Neural-network predictions for possibly hypothetical materials

- Sr-terminated SrHfO3 (010) with a Hf (0001) overlayer: ML-r²SCAN+rVV10 (remark: this method failed a lab check) work of separation (WoS) 1.44 J/m^2
- Sn(100) on Ta2B(101) (CuAl2 structure): ML-r²SCAN+rVV10 (remark: this method failed a lab check) work of separation (WoS) 2.99 J/m^2
- TaC (110) with an Ir (111) overlayer: ML-r²SCAN+rVV10 (remark: this method failed a lab check) work of separation (WoS) 5.12 J/m^2
- Ni2B (101) with a Rh (111) overlayer: ML-r²SCAN+rVV10 (remark: this method failed a lab check) work of separation (WoS) 4.65 J/m^2
- Ru(0001) on IrO2(100) (rutile structure): ML-r²SCAN+rVV10 (remark: this method failed a lab check) work of separation (WoS) 3.44 J/m^2
- Pt(001) on ZnTiO3(0001) (ilmenite structure): ML-r²SCAN+rVV10 (remark: this method failed a lab check) work of separation (WoS) 1.26 J/m^2
- RuO2 (100) with a Re (0001) overlayer: ML-r²SCAN+rVV10 (remark: this method failed a lab check) work of separation (WoS) 3.38 J/m^2
- Ce(001) on Pt2Si(100) (ThH2 structure): ML-r²SCAN+rVV10 (remark: this method failed a lab check) work of separation (WoS) 3.63 J/m^2
- Ti-terminated Ti5Si3 (10−11) with an Au (001) overlayer: ML-r²SCAN+rVV10 (remark: this method failed a lab check) work of separation (WoS) 3.53 J/m^2
- Pd(111) on Pd2Si(0001) (Fe2P structure): ML-r²SCAN+rVV10 (remark: this method failed a lab check) work of separation (WoS) 3.45 J/m^2
- Al-terminated Ti2AlC (0001) with a Ni (001) overlayer: ML-r²SCAN+rVV10 (remark: this method failed a lab check) work of separation (WoS) 4.58 J/m^2
- SrO (001) with a Tl (0001) overlayer: ML-r²SCAN+rVV10 (remark: this method failed a lab check) work of separation (WoS) 0.55 J/m^2